Surrogate-model predictions

* tetragonal Pd4Se (110) on top of tetragonal YSi2 (001): estimated r2SCAN+rVV10 work of separation 4.39 J/m²